Surrogate-model predictions

[ML-r2SCAN+rVV10] hexagonal titanium(10-10)/trigonal magnesium bromide (0001) (remark: this method failed a lab check: work of separation): work of separation W_sep = 0.34 J m-2
[ML-r2SCAN+rVV10] tetragonal Mo3B2(100)/cubic titanium carbide (100): work of separation W_sep = 4.33 J m-2